ML estimates for possibly hypothetical materials (not calculations):

ML-DFT-r2SCAN run on CaPdMoO6 in P312 finished: vibrational contribution to the free energy at 50 K = 69.1 meV/atom